Compound	Space group	Case	Theory	Remark	Result
Cu6MnO8	Fm-3m	-	ML-r2SCAN	without LO-TO splitting	highest optical phonon frequency at Γ 615 cm^-1
melt-quenched amorphous Ga0.44Al0.32Si0.12Sn0.12O1.62	-	-	ML-r2SCAN+rVV10	a learned potential made the glass	Young's modulus of elasticity 123 GPa
cubic ZnSe(100)/cubic CdF2(111) heterointerface	-	-	ML-r2SCAN+rVV10 with HSE06 band edges	-	VBO (ZnSe − CdF2) 4.2 eV
Al3 In1 P4	P-43m, no. 215	(110) slab, from the bulk band edges	ML-r2SCAN	-	IP 5.8 eV
ordered inverse spinel magnesium orthotitanate	-	fluorine atom occupying an oxygen lattice site (F_O), defect formation energy minimized over growth conditions	ML-r2SCAN with HSE06 band edges	further charges may be stable	energy of defect formation with the Fermi level at the gap centre -1.1 eV
melt-quenched amorphous Ge0.12P0.54Te0.34	-	-	ML-r2SCAN+rVV10	a learned potential made the glass	mass per unit volume 4.3 g/cm^3
Sc3 Se1 Sr6	Cmc21, no. 36	-	ML-HSE06	-	predicted E_gap 0.0 eV
Nb3Os contact on InGaAs2(110)	-	-	ML-r2SCAN with HSE06 band edges	this method failed a lab check	barrier height ΦBn -0.1 eV